Calculated results with some random noise added

formula	space group	system	functional	remark	result
alpha-Al2O3	-	substitutional chlorine on the oxygen sublattice beside chlorine in place of one oxygen atom	approximate HSE06	at or just beyond a band edge in HSE06	0/-1 ionization level above the VBM 8.33 eV
monoclinic HfO2	-	La_Hf-Sc_Hf pair	approximate HSE06	the host may rearrange around La_Hf–Sc_Hf(+1); a lower state of La_Hf–Sc_Hf(+1) may be missing; the host may rearrange around La_Hf–Sc_Hf(0)	thermodynamic +1/0 level above the valence band 0.48 eV
4H-SiC	-	vacancy of Si next to interstitial H	approximate HSE06	v_Si–H_i(+1) can rearrange into a lower defect; v_Si–H_i can rearrange into a lower defect; at or just beyond a band edge in HSE06	energy of the +1/0 transition above the valence band top 0.01 eV
Hf0.5Zr0.5O2 in hafnia's polar orthorhombic form, with Hf and Zr in alternate (001) planes	-	one Ti atom in place of a host Hf atom with Ga occupying one Hf site as its nearest neighbour	approximate HSE06	the host may rearrange around Ga_Hf–Ti_Hf(+2); the host may rearrange around Ga_Hf(+1)	binding energy for Ga_Hf(+1) + Ti_Hf(+1) → Ga_Hf–Ti_Hf(+2) 0.21 eV
C	Fd-3m	Ge on the C sublattice adjacent to one S atom in place of a host C atom	approximate HSE06	-	neutral binding energy -0.47 eV
monoclinic ZrO2	-	one Ta atom in place of a host Zr atom immediately neighbouring an interstitial H atom	approximate HSE06	-	complex binding energy, Ta_Zr(+1) + H_i(+1) → Ta_Zr–H_i(+2) -0.15 eV
diamond cubic Si	-	nearest-neighbor pair of a V_Si vacancy and substitutional tin on the silicon sublattice	approximate HSE06	-	transition level above valence band (0/-1) 0.85 eV